Values estimated by a neural network for known or invented materials:

When amorphous Hf39Al35Zr17Ta9 oxide is calculated with ML-r²SCAN+rVV10 (remark: a learned potential made the glass), the density ρ is 6.88 g/cm³. We ran ML-r²SCAN on non-crystalline Co-Zn-W (30 at.% Zn and 11 at.% W, balance Co) (remark: a learned potential made the glass) and found that its density ρ is 10.18 g/cm³. We ran ML-r²SCAN+rVV10 on Si-Ge-Sb glass (15 at.% Ge and 13 at.% Sb, balance Si) (remark: a learned potential made the glass) and found that its density ρ is 4.08 g/cm³. When lead hafnium oxide glass (Pb₀.₇₃Hf₀.₂₇O₁.₂₇) is calculated with ML-r²SCAN+rVV10 (remark: a learned potential made the glass), the density ρ is 8.50 g/cm³. When Te-Ge-Se glass (30 at.% Ge and 26 at.% Se, balance Te) is calculated with ML-r²SCAN+rVV10 (remark: a learned potential made the glass), the density ρ is 4.97 g/cm³. When boron tantalum gallium indium oxide glass (B₀.₅₄Ta₀.₃₅Ga₀.₀₇In₀.₀₄O₁.₈₅) is calculated with ML-r²SCAN+rVV10 (remark: a learned potential made the glass), the density ρ is 4.80 g/cm³. We ran ML-r²SCAN on non-crystalline Co-Nb-La-Hf (19 at.% Nb, 19 at.% La and 8 at.% Hf, balance Co) (remark: a learned potential made the glass) and found that its density ρ is 8.53 g/cm³. When amorphous Y83Hf10Mg7 oxide is calculated with ML-r²SCAN+rVV10 (remark: a learned potential made the glass), the density ρ is 5.50 g/cm³. When lanthanum hafnium aluminum zirconium oxide glass (La₀.₃₉Hf₀.₃₂Al₀.₂₃Zr₀.₀₆O₁.₆₉) is calculated with ML-r²SCAN+rVV10 (remark: a learned potential made the glass), the density ρ is 6.65 g/cm³. When tellurium bismuth oxide glass (Te₀.₇₄Bi₀.₂₆O₁.₈₇) is calculated with ML-r²SCAN+rVV10 (remark: a learned potential made the glass), the density ρ is 6.37 g/cm³. When Si-Zr-O glass (cation ratio Si:Zr = 65:35) is calculated with ML-r²SCAN+rVV10 (remark: a learned potential made the glass), the density ρ is 3.21 g/cm³. We ran ML-r²SCAN on non-crystalline Co-Ge-Mo-Cu (18 at.% Ge, 13 at.% Mo and 10 at.% Cu, balance Co) (remark: a learned potential made the glass) and found that its density ρ is 9.02 g/cm³. When SiBON glass (34.8 at.% Si, 2.2 at.% B, 42.8 at.% O and 20.1 at.% N) is calculated with ML-r²SCAN+rVV10 (remark: a learned potential made the glass), the density ρ is 2.49 g/cm³. We ran ML-r²SCAN+rVV10 on Se-As-Al-Te glass (25 at.% As, 19 at.% Al and 12 at.% Te, balance Se) (remark: a learned potential made the glass) and found that its density ρ is 4.41 g/cm³. When silicon boron aluminum zinc oxide glass (Si₀.₄₉B₀.₂₆Al₀.₂Zn₀.₀₅O₁.₇₂) is calculated with ML-r²SCAN+rVV10 (remark: a learned potential made the glass), the density ρ is 2.32 g/cm³. We ran ML-r²SCAN+rVV10 on ITO glass (In:Sn = 72:28) (remark: a learned potential made the glass) and found that its density ρ is 6.81 g/cm³. We ran ML-r²SCAN+rVV10 on hafnium aluminum scandium boron oxide glass (Hf₀.₅₆Al₀.₂Sc₀.₁₅B₀.₀₉O₁.₇₈) (remark: a learned potential made the glass) and found that its density ρ is 7.18 g/cm³. When SiZrMgBaON glass (23.9 at.% Si, 5.7 at.% Zr, 5.7 at.% Mg, 2.7 at.% Ba, 50.9 at.% O and 11.2 at.% N) is calculated with ML-r²SCAN+rVV10 (remark: a learned potential made the glass), the density ρ is 3.34 g/cm³. We ran ML-r²SCAN+rVV10 on niobium aluminum hafnium oxide glass (Nb₀.₄₇Al₀.₄₄Hf₀.₀₉O₂.₀₁₅) (remark: a learned potential made the glass) and found that its density ρ is 4.53 g/cm³. We ran ML-r²SCAN+rVV10 on amorphous Si60Al34B6 oxynitride with 41% N (remark: a learned potential made the glass) and found that its density ρ is 2.80 g/cm³. We ran ML-r²SCAN on amorphous Ni32Pd34B34 (remark: a learned potential made the glass) and found that its density ρ is 8.79 g/cm³. When amorphous Si59Zr21B20 oxide is calculated with ML-r²SCAN+rVV10 (remark: a learned potential made the glass), the density ρ is 2.76 g/cm³. When amorphous Al74In15Nb11 oxide is calculated with ML-r²SCAN+rVV10 (remark: a learned potential made the glass), the density ρ is 4.05 g/cm³. We ran ML-r²SCAN+rVV10 on amorphous Ti53Zn30Sc17 oxide (remark: a learned potential made the glass) and found that its density ρ is 4.36 g/cm³. When Zr-Al-O glass (cation ratio Zr:Al = 87:13) is calculated with ML-r²SCAN+rVV10 (remark: a learned potential made the glass), the density ρ is 5.28 g/cm³. We ran ML-r²SCAN+rVV10 on Sn-Si-Ge-O glass (cation ratio Sn:Si:Ge = 63:24:13) (remark: a learned potential made the glass) and found that its density ρ is 5.17 g/cm³. We ran ML-r²SCAN on non-crystalline Co-Ti-Zr (26 at.% Ti and 11 at.% Zr, balance Co) (remark: a learned potential made the glass) and found that its density ρ is 7.44 g/cm³. We ran ML-r²SCAN+rVV10 on amorphous P63Ni21Si16 oxide (remark: a learned potential made the glass) and found that its density ρ is 2.76 g/cm³. When tantalum germanium tellurium oxide glass (Ta₀.₄₅Ge₀.₃₆Te₀.₁₉O₂.₂₂₅) is calculated with ML-r²SCAN+rVV10 (remark: a learned potential made the glass), the density ρ is 5.94 g/cm³. When amorphous Ni44La43Hf13 oxide is calculated with ML-r²SCAN+rVV10 (remark: a learned potential made the glass), the density ρ is 6.71 g/cm³. We ran ML-r²SCAN on amorphous Ni75B15Ga10 (remark: a learned potential made the glass) and found that its density ρ is 8.52 g/cm³. When amorphous Ag50Sr4Se46 is calculated with ML-r²SCAN+rVV10 (remark: a learned potential made the glass), the density ρ is 6.93 g/cm³.